Machine-learning estimates, not calculations

We ran ML-predicted r2SCAN+rVV10 on P6/mmm TiB2(0001) on P4/nmm SnO(001) (remark: this method failed a lab check: work of separation) and found that its ideal work of separation is 1.9 J/m2.
We ran ML-predicted r2SCAN+rVV10 on Pm-3m Ni3Si(100) on P21/c LaVO4(001) (remark: this method failed a lab check: work of separation) and found that its ideal work of separation is 1.48 J/m2.